Machine-learning estimates, not calculations

hexagonal La2O3 (P-3m1), Y on La's site next to interstitial Li
functional: surrogate HSE06 hybrid DFT
remark: shallow levels aren't counted
(-/0) CTL above the VBM: 5.06 eV

4H-SiC, defect pair of vanadium at the silicon position and tin at the carbon position
functional: ML-HSE06 hybrid DFT
remark: shallow levels aren't counted
(+/2+) CTL above the VBM: 0.32 eV

α-GaN, defect pair of an interstitial vanadium atom and tantalum at the gallium position
functional: ML-HSE06 hybrid DFT
association energy (neutral defects, energy cost of separating the pair): 1.23 eV

β-Ga₂O₃ (C2/m), nickel-lithium pair (Niᵢ–Li_Ga)
functional: estimated HSE06 hybrid DFT
remark: shallow levels aren't counted
(0/+) CTL above the VBM: 0.94 eV

rutile GeO₂, sodium-silicon pair (Naᵢ–Si_Ge)
functional: estimated HSE06 hybrid DFT
association energy (Si_Ge× + Naᵢ• -> (Si_Ge-Naᵢ)•, energy cost of separating the pair): 0.09 eV

TiSi2 (Fddd), Zr migration by the vacancy mechanism, C54, on Si's site, paired with a vacancy of Si
functional: ML-estimated r2SCAN meta-GGA
migration barrier: 1.73 eV

2H-MoS2 (P63/mmc), Nb on Mo's site next to interstitial C
functional: ML-HSE06 hybrid DFT
remark: shallow levels aren't counted
(0/+) CTL above the VBM: 0.88 eV

2H-WSe2 (P63/mmc), Te on Se's site next to interstitial Fe
functional: ML-HSE06 hybrid DFT
remark: shallow levels aren't counted
(0/+) CTL above the VBM: 1.31 eV

h-BN, fluorine-fluorine pair (Fᵢ–Fᵢ)
functional: estimated HSE06 hybrid DFT
association energy (p-type limit, E_F = E_v, energy cost of separating the pair): 0.77 eV

HfO2 (Pca21), Lu on Hf's site next to interstitial O
functional: surrogate HSE06 hybrid DFT
association energy (Lu_Hf′ + Oᵢ•• -> (Lu_Hf-Oᵢ)•, energy cost of separating the pair): 0.72 eV

ceria (CeO₂) (Fm3̄m), copper-aluminum pair (Cuᵢ–Al_Ce)
functional: ML-estimated HSE06 hybrid DFT
association energy (neutral defects, energy cost of separating the pair): 3.66 eV

baddeleyite (ZrO₂), zirconium-hafnium pair (Zr_O–Hf_Zr)
functional: surrogate HSE06 hybrid DFT
remark: shallow levels aren't counted
(-/0) CTL above the VBM: 4.55 eV

orthorhombic NiSi, vacancy-mediated silver diffusion on the nickel sublattice
functional: ML-estimated r2SCAN meta-GGA
migration barrier: 2.46 eV

θ-Al₂O₃ (C2/m), arsenic-silver pair (As_Al–Ag_Al)
functional: ML-HSE06 hybrid DFT
remark: shallow levels aren't counted
(2-/0) CTL above the VBM: 4.2 eV

HfZrO4 (Pc), La on Zr's site next to interstitial Cr, an ordered alloy
functional: surrogate HSE06 hybrid DFT
remark: shallow levels aren't counted
(3-/2-) CTL above the VBM: 5.32 eV

cubic MgO (Fm3̄m), vacancy-silver pair (V_Mg–Ag_Mg)
functional: ML-estimated HSE06 hybrid DFT
association energy (Ag_Mg× + V_Mg× -> (Ag_Mg-V_Mg)×, energy cost of separating the pair): 1.04 eV

zincblende CdTe, phosphorus interstitial migration, +1 charge state
functional: ML-HSE06 hybrid DFT
migration barrier: 0.67 eV

β-Si₃N₄, manganese-oxygen pair (Mnᵢ–O_N)
functional: ML-HSE06 hybrid DFT
association energy (O_N• + Mnᵢ• -> (O_N-Mnᵢ)••, energy cost of separating the pair): -0.61 eV

diamond cubic Si (Fd-3m), Ge on Si's site next to Pt on Si's site
functional: estimated HSE06 hybrid DFT
association energy (Ge_Si× + Pt_Si•• -> (Ge_Si-Pt_Si)••, energy cost of separating the pair): 0.01 eV

zincblende ZnTe, vacancy-mediated tungsten diffusion on the zinc sublattice, -3 charge state
functional: surrogate r2SCAN meta-GGA
migration barrier: 1.57 eV

ZnS (F-43m), N migration by the interstitial mechanism, zinc-blende, charge 0
functional: ML-r2SCAN meta-GGA
migration barrier: 1.47 eV

CuAu-I ordered InGaAs2 (P-4m2), I on As's site next to interstitial H, an ordered alloy
functional: ML-HSE06 hybrid DFT
association energy (p-type limit, E_F = E_v, energy cost of separating the pair): -0.68 eV

Y2O3 (Ia-3), Ti migration by the interstitial mechanism, bixbyite, charge +1
functional: ML-predicted r2SCAN meta-GGA
migration barrier: 1.97 eV

diamond-cubic Ge, cadmium interstitial migration, +2 charge state
functional: estimated HSE06 hybrid DFT
migration barrier: 0.46 eV